Estimates, from a fitted model

For each compound: ML-estimated lattice parameter a [Å]; ML-estimated volume per atom [Å³]; ML-estimated bulk modulus [gigapascals]
tungsten difluoride dioxide (WO2F2) (R-3m) is 4.992, 14.09, 37.1
P63/m Si3GeH2O9 is 7.31, 11.10, 64
P4/nmm Fe0.9Co0.1S is 4.724, 16.47, 57
I41/amd Nd0.7Lu0.3PO4 is 7.35, 12.34, 137
P-6 Pd12Na2N7 is 8.26, 12.75, 164
P-6m2 Zr0.7Hf0.3Se0.9 is 3.719, 19.80, 128
P63mc La0.8O0.2AuGe is 5.803, 21.0, 100
I4/mmm Ba2Zn3S2O2 is 4.272, 18.72, 68
I4mm H12OsS5Cl3O is 10.19, 14.33, 12.0
R-3m RbBr2I is 6.51, 37.9, 9.8
Fm-3m Ta0.2371Zr0.0099Hf0.75Nb0.003C0.97 is 4.944, 12.25, 261
I-4 TeTaO2NF2 is 8.12, 17.18, 28.4
Fm-3m KBiH4 is 7.09, 18.09, 13.3
F-43m PdSnLi2 is 6.42, 15.69, 70
P63/mmc HfAl1.84Fe0.16 is 6.103, 17.19, 127
P63/mmc NiCd3 is 5.161, 17.78, 85
P-6 Pb7Br12O2 is 9.41, 29.1, 23.5
Pm-3m Al0.934Fe0.117Ni0.039Cu0.91 is 5.860, 13.39, 128
R-3m ScSrO2 is 3.529, 13.64, 126
I4/mmm Bi2RuEu is 4.527, 26.1, 56
I-4 Al1.5Ga0.5Te4Zn is 6.217, 29.9, 37.4
R-3c Cr1.19Ga0.81O3 is 5.105, 9.75, 220
P63/mmc I2Cd17 is 10.29, 24.0, 40.4
P42/mnm Ir0.12Co0.88O2 is 4.155, 9.75, 158